Compound  Theory  Remark  Predicted Tauc gap energy ET [eV]
amorphous Hf53Y34W13 oxide  ML-r²SCAN with HSE06's shift  a learned potential made the glass; this method failed a lab check  4.34